TiIn (space group R-3m), (01-12) surface | ML-DFT-r2SCAN | surface energy: 1.25 J/m²